A fitted model's guesses for real and hypothetical materials (not simulated directly)

According to ML-r2SCAN+rVV10, an In(101) coating on CuAlO$_{2}$(01−12) (delafossite type) has an interfacial separation of 2.48 angstrom. At the ML-r2SCAN+rVV10 level, Ga(010) on Ca-ended CaSnO3(010) (orthorhombic perovskite structure) shows an interfacial separation of 2.34 angstrom. According to ML-r2SCAN+rVV10, an Al$_{3}$Sc(111) coating on LaB$_{6}$(111) (calcium hexaboride type) has an interfacial separation of 1.90 angstrom. At the ML-r2SCAN+rVV10 level, an Os(0001) coating on Ti$_{5}$Si$_{3}$(10−10) (Mn5Si3 type) shows an interfacial separation of 1.89 angstrom.